Estimates for ideal, clean interfaces

{"compound": "Fm-3m Ni(111) on P63/mcm Ti5Si3(0001)", "method": "estimated r2SCAN+rVV10", "work of separation [J/m^2]": 4.41}
{"compound": "Im-3m Nb(100) on Cmce Ta3I7(001)", "method": "estimated r2SCAN+rVV10", "remark": "this method failed a lab check: work of separation", "work of separation [J/m^2]": 1.01}
{"compound": "Fd-3m YRh2(100) on I-4 ZnAl2Se4(100)", "method": "estimated r2SCAN+rVV10", "remark": "this method failed a lab check: work of separation", "work of separation [J/m^2]": 2.07}
{"compound": "PaIr₃(100) on a TmMg(100) substrate", "method": "estimated r2SCAN+rVV10", "work of separation [J/m^2]": 4.7}
{"compound": "Fm-3m GeTe(110) on Pm-3m SrMnO3(110)", "method": "estimated r2SCAN+rVV10", "work of separation [J/m^2]": 0.84}
{"compound": "NiSi(111) on a SnSe(010) [Cmcm] substrate", "method": "estimated r2SCAN+rVV10", "remark": "this method failed a lab check: work of separation", "work of separation [J/m^2]": 1.46}
{"compound": "Cu₃Au(111) on a SrPd₅(10-10) substrate", "method": "estimated r2SCAN+rVV10", "work of separation [J/m^2]": 3.21}
{"compound": "PdTe(10-11) on a Ti₈C₅(01-12) substrate", "method": "estimated r2SCAN+rVV10", "work of separation [J/m^2]": 2.42}
{"compound": "Ni₃Se₂(10-11) on a KF(100) substrate", "method": "estimated r2SCAN+rVV10", "remark": "this method failed a lab check: work of separation", "work of separation [J/m^2]": 0.25}
{"compound": "Al3Sc(111) on SrO(001) (rock salt structure)", "method": "estimated r2SCAN+rVV10", "remark": "this method failed a lab check: a work of adhesion's change between two substrates", "work of separation [J/m^2]": 0.79}
{"compound": "FeGa₃(001) on an YNiSb(100) substrate", "method": "estimated r2SCAN+rVV10", "work of separation [J/m^2]": 2.46}
{"compound": "CaTiO₃(001) on an Y₂O₃(110) substrate", "method": "estimated r2SCAN+rVV10", "work of separation [J/m^2]": 1.4}